In0.6875Al0.3125P/In0.0625Al0.4375Ga0.5As0.3125P0.6875 on GaAs(001) was studied in ML-HSE06 + SOC (remark: this method failed a lab check), where its hole barrier from the first layer into the second equals -0.10 eV.
Within ML-HSE06 + SOC, the Zn0.375Cd0.375Mg0.25Se/AlAs0.125P0.25Sb0.625 interface, (001) orientation, at the in-plane lattice constant of InP (remark: this method failed a lab check) is found to have an electron barrier from the first layer into the second of 0.55 eV.
Ni_Bi in orthorhombic Bi2SiO5 in No. 36 was studied in an ML model of the study of a defect (r2SCAN, against HSE06's band edges) (remark: further charges may be stable), where its defect's formation energy in mid-gap, under the growth that favours it equals 1.56 eV.
Within ML-r2SCAN+U, the NiNa4TeO6(11-1) surface in No. 2 (from the bulk band edges) is found to have an ionization potential of 4.74 eV.